Estimated by a model fitted to DFT

| Crystal | Method | Remark | Work of separation [J/m²] |
|---|---|---|---|
| HfSiS(001) [P4/nmm] deposited on PtSi(100) [Pnma] | estimated r2SCAN+rVV10 | - | 0.75 |
| LuIr2(111) [Fd-3m] deposited on VRh3(100) [Pm-3m] | estimated r2SCAN+rVV10 | - | 5.04 |
| Pm-3m TmMg(110) on P213 FeSi(110) | estimated r2SCAN+rVV10 | this method failed a lab check: work of separation | 3.36 |
| Ru(10-11) [P6_3/mmc] deposited on Co2FeAl(111) [Fm-3m] | estimated r2SCAN+rVV10 | - | 4.9 |
| Ac(100) [Fm-3m] deposited on Cr3C2(001) [Pnma] | estimated r2SCAN+rVV10 | - | 2.76 |
| CaGa4O7(100) [C2/c] deposited on CrN(100) [Fm-3m] | estimated r2SCAN+rVV10 | - | 2.55 |
| Co2FeAl(110) [Fm-3m] deposited on Zr3Si(110) [P4_2/n] | estimated r2SCAN+rVV10 | - | 3.74 |
| RuSi(100) [P2_13] deposited on Bi2MgO6(100) [P4_2/mnm] | estimated r2SCAN+rVV10 | - | 3.97 |
| R-3m KLaTe2(0001) on Fm-3m Mg2Sn(111) | estimated r2SCAN+rVV10 | - | 0.54 |
| Ga(001) [Cmce] deposited on Si(111) [Fd-3m] | estimated r2SCAN+rVV10 | this method failed a lab check: work of separation | 1.97 |
| P4/nmm AcOBr(001) on P42/mnm ZnSb2O6(100) | estimated r2SCAN+rVV10 | - | 0.42 |
| ScB12(111) [Fm-3m] deposited on TiW(110) [Fd-3m] [bcc (110)] | estimated r2SCAN+rVV10 | - | 6.36 |